Values estimated by a neural network for real and hypothetical materials:

crystal	symmetry	case	functional	remark	result
Ti$_{2}$CCl$_{2}$/1L GeS	-	-	ML-r2SCAN+rVV10 with HSE06 band edges	this method failed a lab check	φ$_{Bn}$ 1.59 eV
a-Ba$_{10}$Sn$_{90}$	-	-	ML-r2SCAN with HSE06's shift	a learned potential made the glass; this method failed a lab check	predicted optical band gap (Tauc) 0.74 eV
Pb$_{3}$W$_{15}$Se$_{19}$	P2$_{1}$/m	(11$\bar{1}$) slab	ML-DFT-r2SCAN	-	E$_{ads}$(S) from r2SCAN -0.40 eV
Al	C2/m	dilute La solute	ML-r2SCAN+rVV10	-	solution energy referenced to the solute's elemental chemical potential 0.17 eV